Calculated results with some random noise added

With approximate HSE06, we obtain for N on Si's site in diamond cubic Si a 0/-1 charge-state transition energy above the VBM of 0.86 eV.
With approximate HSE06, we obtain for F occupying one O site as a nearest neighbour of substitutional F on the O site in rock-salt MgO a transition level for +2/0 relative to the VBM of 6.52 eV.
Calculations on the 1NN complex of substitutional La on the Hf site with substitutional F on the O site in polar orthorhombic HfO2 with approximate HSE06 yield a +1/0 thermodynamic level (from VBM) of 0.48 eV.
Calculations on the Ga_Si-O_C complex in 4H-SiC (space group P63mc) with approximate HSE06 yield a thermodynamic 0/-1 level above the valence band of 2.98 eV.
With approximate HSE06, we obtain for the nearest-neighbour pair of Al on the Zr sublattice and one F atom in place of a host O atom in HfZrO4 (space group Pc) (an ordered alloy) a thermodynamic -1/-2 level above the valence band of 5.24 eV.
With approximate HSE06, we obtain for an extra, interstitial O atom in cubic In2O3 a location of ε(+2/+1) above the valence band edge of 0.91 eV.
With approximate HSE06, we obtain for the Li_Al substitutional defect immediately neighbouring the Ti-on-Al substitution in wurtzite AlN (space group P63mc) a E(0/-1) − E_VBM of 2.04 eV.
With approximate HSE06, we obtain for Mn replacing a Ga atom in wurtzite GaN a transition level above valence band (+2/+1) of 0.52 eV.
Calculations on a complex of a Ca atom occupying an Y site and F on the O site in bixbyite Y2O3 with approximate HSE06 (remark: a level of Ca_Y–F_O(-1) may be missing) yield a transition level above valence band (-1/-2) of 5.32 eV.
Calculations on a copper atom at an interstitial site in α-Al2O3 (space group R-3c) with approximate HSE06 yield a +3/+2 ionization level above the VBM of 0.68 eV.
With approximate HSE06, we obtain for a complex of C occupying one Si site and Sn substituting for Si at nearest-neighbour separation in α-quartz SiO2 (space group P3221) (remark: the host may rearrange around C_Si–Sn_Si(-1)) a thermodynamic charge transition level (0/-1) from the valence band of 5.38 eV.
With approximate HSE06, we obtain for Al replacing a Zr atom next to a Mg_Zr substitution in monoclinic ZrO2 (remark: the host may rearrange around Al_Zr–Mg_Zr(+1); the host may rearrange around Al_Zr–Mg_Zr(0)) a transition level above valence band (+1/0) of 0.49 eV.
Calculations on a vacancy on the B sublattice with a vacancy left by a missing N atom as its nearest neighbour in zinc-blende BN with approximate HSE06 yield an energy of the 0/-1 transition above the valence band top of 2.42 eV.
Calculations on a nearest-neighbor pair of interstitial H and F replacing an O atom in β-Ga2O3 with approximate HSE06 yield a position of the +2/0 level above the VBM of 3.57 eV.
With approximate HSE06, we obtain for a nitrogen atom occupying a selenium site paired with a nitrogen atom occupying a selenium site in 2H-WSe2 (space group P63/mmc) (remark: N_Se–N_Se(-1) has its parts in two layers; N_Se–N_Se(-2) has its parts in two layers) a position of the -1/-2 level above the VBM of 0.02 eV.
With approximate HSE06, we obtain for N on O's site next to Zr on Sc's site in cubic Sc2O3 (space group Ia-3) a +1/0 level relative to the VBM of 1.24 eV.
With approximate HSE06, we obtain for Ti replacing a Si atom in beta-Si3N4 a thermodynamic charge transition level (0/-1) from the valence band of 3.83 eV.
With approximate HSE06, we obtain for the Al_Si-F_O pair in sinoite (Si2N2O) a 0/-2 level, VBM-referenced of 4.97 eV.